Source of all values: a machine-learned model estimating the named method's output, not calculations or measurements. Some random noise has been added.

Within ML-HSE06, the pairwise binding energy for a single Nb interstitial adjacent to substitutional Sb on the O site in fluorite CeO2 (remark: all defects neutral) comes to 1.1 eV.
Q: What is the ML-HSE06 pair stabilization energy (energy saved by combining two neutral defects into a neutral complex) for a pair of adjacent defects in ZrSiO4 (I41/amd) comprising Cu at an interstitial site and P occupying one Zr site? A: 3.51 eV.
In ML-HSE06, the defect-defect binding energy associated with an extra Nb atom between lattice sites paired with a single S interstitial at nearest-neighbour distance in zinc-blende GaAs (remark: all defects neutral) is 1.46 eV.
What does ML-HSE06 give for the binding energy (separated minus paired, all defects neutral) of a defect pair in Al2O3 (C2/m) with a single Al vacancy next to the Na_Al substitutional defect? 1.5 eV.
For the pair dissociation energy (energy needed to split the neutral pair into isolated neutral defects) of bixbyite Sc2O3 containing an extra Hf atom between lattice sites and the Pd-on-Sc substitution as nearest neighbours, ML-HSE06 yields 6.0 eV.
